Rough figures, taken from calculations and perturbed at random.

Based on approximate DFT-HSE06, the Eb for neutral defects (energy cost of separating the pair) for a carbon substitutional on nitrogen next to a silicon substitutional on boron in B1 N1 (F-43m) is estimated at 5.74 eV.
For the Eb for neutral defects (energy cost of separating the pair) for a nitrogen substitutional on oxygen next to a silicon substitutional on zirconium in monoclinic ZrO2, the approximate DFT-HSE06 value is about 0.7 eV.
System: O on As's site next to interstitial H in zinc-blende GaAs (F-43m); functional: approximate DFT-HSE06; Eb for neutral defects (energy cost of separating the pair): about 2.39 eV.
According to approximate DFT-HSE06, the Eb for neutral defects (energy cost of separating the pair) for F on O's site next to Si on Hf's site in monoclinic HfO2 (P21/c) equals about 1.26 eV.
